To the reader: each result here is what a machine-learned model estimates the named functional would give, not a calculation or measurement. Some random noise has been added.

ML-HSE06 | the Li_Zr substitutional defect immediately neighbouring one Co atom in an interstitial position in monoclinic ZrO2 | pair dissociation energy (energy needed to split the neutral pair into isolated neutral defects) | about 6.3 eV
The value we adopt for the ML-r2SCAN+rVV10 interfacial work of separation of an overlayer of Au(001) on rutile-type IrO2(110) with F impurities at 5.0e14 cm⁻² at the buried interface (remark: this method has passed no lab check, and failed one on pairs that react) is about 1.6 J/m2.
The minimum segregation energy (interface minus semiconductor interior, at the most favourable site) obtained with ML-r2SCAN for an interstitial Ag atom at an interface site in the Zr3Si2/Ge(110) stack (remark: an idealized interface) is -1.63 eV.
For an interstitial Cl atom with a single N atom replacing S as its nearest neighbour in ZnS, the defect binding energy (pair and separate parts all uncharged, positive means bound) expected from ML-HSE06 is 2.56 eV.
The pair binding energy (energy of the isolated neutral defects minus that of the neutral pair) obtained with ML-HSE06 for a pair of adjacent defects in hafnon, HfSiO4 comprising the Zn-on-Si substitution and the As-on-O substitution is about 4.24 eV.
Entry for C occupying one Si site at the interface between Mo and SiGe(110) (remark: an idealized interface): ML-r2SCAN dopant segregation energy = -1.4 eV.
The value we adopt for the ML-r2SCAN segregation energy (best interface site versus semiconductor bulk, negative values favour pile-up) of an interstitial Sc atom at the buried interface of Sb (arsenic type)-covered Si(110) (remark: an idealized interface) is -1.89 eV.
The ML-r2SCAN dopant segregation energy (best interface site relative to the semiconductor interior, negative if the interface is preferred) for the Ni3Ge (Cu3Au type)/Si(001) interface with one Hf atom in an interstitial position (remark: an idealized interface) is -3.0 eV.
The ML-HSE06 number for the binding energy (separated minus paired, all defects neutral) of a complex of C at a site normally held by N and the Sb-on-B substitution at nearest-neighbour separation in cubic BN is about 5.1 eV.
The value we adopt for the ML-r2SCAN+rVV10 impurity-modified work of separation of the Ir(001)/Ga2O3(11-20) (corundum structure) stack with Al at an areal density of 9.1 nm^-2 between the layers (remark: this method failed a lab check: a work of adhesion's change between two substrates) is 2.8 J/m2.
The ML-r2SCAN+rVV10 data give the relaxed separation work for an interface holding 6.7e14 B atoms per square centimetre between Os(0001) and fluorite-type CaF2(111) (remark: this method failed a lab check: a work of adhesion's change between two substrates) as about 0.74 J/m².
We report the ML-HSE06 pair binding energy (energy of the isolated neutral defects minus that of the neutral pair) for a complex of one Ru atom in an interstitial position and a single Pt atom replacing Ge at nearest-neighbour separation in SiGe, ordered as zinc blende (the real alloy is random) as 1.6 eV.
